Machine-learning estimates, not calculations

The V_{O}-Mn_{i} associate in monoclinic HfO2 was studied in ML-predicted DFT-HSE06, where its binding energy (positive if they attract) (v_O(+1) + Mn_i(0) → v_O–Mn_i(+1)) equals 1.3 eV.